Surrogate-model predictions

ML-estimated r2SCAN+rVV10 gives RuB<sub>2</sub> (100) grown on PbF<sub>2</sub> (111) (remark: this method failed a lab check: work of separation) a work per unit area to separate the interface into two free surfaces of 1.06 J m⁻².

ML-estimated r2SCAN+rVV10 gives Ru (0001) grown on TiO<sub>2</sub> (112) [I4<sub>1</sub>/amd] (remark: this method failed a lab check: work of separation) a work per unit area to separate the interface into two free surfaces of 1.19 J m⁻².

ML-estimated r2SCAN+rVV10 predicts that Ag (111) grown on TaAs<sub>2</sub> (10-1) has a work per unit area to separate the interface into two free surfaces of 1.41 J m⁻².

ML-estimated r2SCAN+rVV10 gives Ti<sub>2</sub>N (110) grown on AgCuS (010) (remark: this method failed a lab check: work of separation) a work per unit area to separate the interface into two free surfaces of 3.63 J m⁻².

ML-estimated r2SCAN+rVV10 gives TaO<sub>2</sub> (110) grown on Pt (111) a work per unit area to separate the interface into two free surfaces of 2.2 J m⁻².

ML-estimated r2SCAN+rVV10 predicts that Cu (111)/MgO (110) (remark: this method failed a lab check: a work of adhesion's change between two substrates) has a reversible work per unit area to separate the interface into two free surfaces of 1.59 J m⁻².

ML-estimated r2SCAN+rVV10 predicts that P4/mbm V3B2(100) on P-3m1 Ag2BaS2(10-11) (remark: this method failed a lab check: work of separation) has a work per unit area to separate the interface into two free surfaces of 2.27 J m⁻².

ML-estimated r2SCAN+rVV10 predicts that Zr (0001)/Si-terminated La<sub>2</sub>SiO<sub>5</sub> (010) (remark: this method failed a lab check: a work of adhesion's change between two substrates) has a reversible work per unit area to separate the interface into two free surfaces of 1.61 J m⁻².

ML-estimated r2SCAN+rVV10 predicts that Mg (10-10) grown on CoSn<sub>2</sub> (110) has a work per unit area to separate the interface into two free surfaces of 1.67 J m⁻².

ML-estimated r2SCAN+rVV10 predicts that LiTl (100) grown on RbLaO<sub>2</sub> (0001) (remark: this method failed a lab check: work of separation) has a work per unit area to separate the interface into two free surfaces of 0.35 J m⁻².

ML-estimated r2SCAN+rVV10 predicts that PdTe (10-10) grown on Cu<sub>2</sub>CdSiTe<sub>4</sub> (001) (remark: this method failed a lab check: work of separation) has a work per unit area to separate the interface into two free surfaces of 0.55 J m⁻².

ML-estimated r2SCAN+rVV10 gives AgMg(110) on MoB(110) (α-MoB structure) (remark: this method has passed no lab check, and failed one on pairs that react) a reversible work per unit area to separate the interface into two free surfaces of 2.48 J m⁻².

ML-estimated r2SCAN+rVV10 gives PaAs (100) grown on Hf<sub>3</sub>Te<sub>2</sub> (001) a work per unit area to separate the interface into two free surfaces of 0.65 J m⁻².

ML-estimated r2SCAN+rVV10 gives Au (110) grown on HfSi (210) a work per unit area to separate the interface into two free surfaces of 2.6 J m⁻².

ML-estimated r2SCAN+rVV10 predicts that BeO (10-10) grown on Cs<sub>2</sub>HgO<sub>2</sub> (001) has a work per unit area to separate the interface into two free surfaces of 0.42 J m⁻².

ML-estimated r2SCAN+rVV10 gives PdCu<sub>3</sub> (100) grown on MoN (10-10) a work per unit area to separate the interface into two free surfaces of 3.13 J m⁻².